Surrogate-model predictions

hexagonal ZnO(11$\bar{2}$0) with a cubic HfIr$_{3}$(110) overlayer by estimated r²SCAN+rVV10 (remark: this method failed a lab check: work of separation) → ideal work of separation (W$_{sep}$) 2.9 J/m^2